ML-r²SCAN shifted to the HSE06 gap predicts that RbSnPbF5 (space group P-1) has a predicted blueshift of the absorption onset from the bandgap of 0.15 eV.
ML-r²SCAN+U shifted to the HSE06 gap gives MoDySr2O6 (space group P2_1/c) (remark: 4f levels left out) a predicted blueshift of the absorption onset from the bandgap of 0.54 eV.
ML-r²SCAN shifted to the HSE06 gap gives PbBa6O8 (space group Fm-3m) a predicted blueshift of the absorption onset from the bandgap of 0.45 eV.
ML-r²SCAN+rVV10 shifted to the HSE06 gap gives BiPbO2F (space group P3m1) a predicted blueshift of the absorption onset from the bandgap of 0.40 eV.